Estimates for ideal, clean interfaces

Pbcn W2C(101) on P-421m BaSe3(100) was studied in ML-r²SCAN+rVV10 (remark: this method failed a lab check: work of separation), where its interface separation energy equals 2.91 J m⁻². the Pb (001)/CaO (110) interface was studied in ML-r²SCAN+rVV10 (remark: this method failed a lab check: a work of adhesion's change between two substrates), where its work of interfacial separation per unit area equals 0.9 J m⁻². ScAlCO (01-12) with a W5Si3 (110) overlayer was studied in ML-r²SCAN+rVV10 (remark: this method failed a lab check: work of separation), where its interface separation energy equals 1.9 J m⁻². Within ML-r²SCAN+rVV10, Lu (0001) with a Ga (111) overlayer is found to have an interface separation energy of 2.93 J m⁻². Within ML-r²SCAN+rVV10, Pbam Ru5Si3(010) on Fm-3m BaO(100) (remark: this method failed a lab check: work of separation) is found to have an interface separation energy of 1.57 J m⁻². Within ML-r²SCAN+rVV10, La2Zr2O7 (110) with a Sr2B2O5 (001) overlayer is found to have an interface separation energy of 1.16 J m⁻². Within ML-r²SCAN+rVV10, Bi2Ru2O7 (110) with a NbSb2 (001) overlayer is found to have an interface separation energy of 3.17 J m⁻². Within ML-r²SCAN+rVV10, MgAu (110) with a Pt2Ge (10-10) overlayer is found to have an interface separation energy of 2.57 J m⁻².